Machine-learning estimates, not calculations

Within estimated HSE06, substitutional palladium on the silicon site paired with substitutional indium on the carbon site in β-CSi is found to have a binding energy E_b (energy released on pairing) for E_F at the VBM of 1.42 eV.
Within surrogate HSE06, Fe on Al's site next to Fe on Al's site in alpha-Al2O3 in R-3c is found to have a binding energy E_b (energy released on pairing) for neutral pair from neutral constituents of 0.29 eV.
Within ML-estimated HSE06, interstitial nickel paired with substitutional beryllium on the hafnium site in monoclinic HfO2 in P21/c (remark: shallow levels aren't counted) is found to have an acceptor ionization energy (0/-) of 2.94 eV.
Substitutional germanium on the gallium site paired with substitutional barium on the gallium site in wurtzite GaN was studied in estimated HSE06 (remark: shallow levels aren't counted), where its (+/0) donor level above the valence band equals 0.71 eV.
Interstitial sodium paired with substitutional carbon on the aluminum site in wurtzite AlN was studied in ML-estimated HSE06 (remark: shallow levels aren't counted), where its (-/2-) double acceptor level above the valence band equals 4.37 eV.
Within ML-HSE06, Ca on Zn's site next to Si on Zn's site in zinc-blende ZnS in F-43m is found to have a binding energy E_b (energy released on pairing) for E_F at the VBM of 0.22 eV.
Interstitial Cu next to interstitial Fe in diamond cubic Si in Fd-3m was studied in estimated HSE06, where its binding energy E_b (energy released on pairing) for (Cu_i–Fe_i)^{•} from Cu_i^{•} + Fe_i^{×} equals 0.31 eV.